Surrogate-model predictions

sinoite (Si2N2O), Ni interstitial immediately neighbouring Be substituting for Si | estimated HSE06 (remark: shallow levels aren't counted) | transition level above valence band (-1/-2): 4.56 eV
β-Ga2O3, As on Ga's site next to P on O's site | estimated HSE06 (remark: shallow levels aren't counted) | energy of the +1/-1 transition above the valence band top: 3.51 eV
4H-SiC (space group P63mc), As on C's site next to vanadium (V, which isn't a vacancy) on Si's site | surrogate DFT-HSE06 (remark: shallow levels aren't counted) | double donor level (1+/2+) above Ev: 0.66 eV
monoclinic HfO2 (space group P21/c), Nb_Hf-Nb_Hf complex | ML-HSE06 (remark: shallow levels aren't counted) | 0/-1 level, VBM-referenced: 4.45 eV
monoclinic ZrO2, B_Zr-Hf_Zr complex | ML-estimated HSE06 (remark: shallow levels aren't counted) | (+1/0) level measured from the valence band maximum: 0.69 eV
alpha-Al$_2$O$_3$ (space group R$\bar{3}$c), defect pair of interstitial vanadium and Hf substituting for Al | ML-estimated HSE06 (remark: shallow levels aren't counted) | transition level above valence band (+3/+2): 3.4 eV
bixbyite In2O3 (space group Ia-3), Be_In substitution next to a zirconium atom occupying an indium site | ML-HSE06 (remark: shallow levels aren't counted) | position of the +2/+1 level above the VBM: 0.59 eV
hexagonal La2O3, interstitial Cu with a single Co interstitial as its nearest neighbour | ML-HSE06 (remark: shallow levels aren't counted) | position of the +2/+1 level above the VBM: 3.96 eV
silicon, silver atom occupying a silicon site paired with zinc replacing a silicon atom | surrogate HSE06 (remark: shallow levels aren't counted) | (0/-1) level measured from the valence band maximum: 0.42 eV
zinc-blende InP, Sc substituting for In and one F atom in an interstitial position on neighbouring sites | ML-HSE06 (remark: shallow levels aren't counted) | energy of the +1/-1 transition above the valence band top: 0.36 eV
zinc-blende GaAs (space group F-43m), Na on Ga's site next to Ti on Ga's site | surrogate HSE06 (remark: shallow levels aren't counted) | E(0/-1) − E_VBM: 0.04 eV
rhombohedral LaAlO3, Mo replacing a La atom paired with a F atom at an interstitial site | ML-HSE06 (remark: shallow levels aren't counted) | +3/+2 level relative to the VBM: 0.24 eV
BN (space group F-43m), W occupying one B site next to substitutional Si on the B site | ML-estimated HSE06 (remark: shallow levels aren't counted) | energy of the +1/0 transition above the valence band top: 4.18 eV
wurtzite AlN (space group P63mc), substitutional C on the N site with As occupying one Al site as its nearest neighbour | ML-HSE06 (remark: shallow levels aren't counted) | transition level above valence band (0/-1): 3.96 eV
β-Si3N4, beryllium on the silicon site next to hafnium on the silicon site | estimated HSE06 (remark: shallow levels aren't counted) | 0/-1 ionization level above the VBM: 0.86 eV
hafnon, HfSiO4, Sc on Hf's site next to a vacancy of Si | ML-predicted HSE06 (remark: shallow levels aren't counted) | transition level above valence band (0/-1): 1.08 eV